Crystal; Space group; System; Theory; Remark; Result
Cr1 F2 Mg1 O8 P2 V1; #2; at 300 K; ML-r²SCAN+U; -; isotopically pure lattice thermal conductivity 8.5 W/m-K
amorphous SiO2–HfO2 dielectric stack incorporating a layer of Sc–In–O with cation fractions of 75% Sc and 25% In; -; -; ML-r²SCAN; "a learned potential made the glass; this method failed a lab check; the HfO2 is largely crystalline"; ΔVT -0.115 V
Co31 Cu2 Ga1 Mn32 Zr2; #127; -; ML-r²SCAN; -; room-temperature resistivity 37.0 uOhm cm
Hg3 Li8 Mg4 P8 Zn1; #6; -; ML-HSE06; -; optical dielectric constant 8.4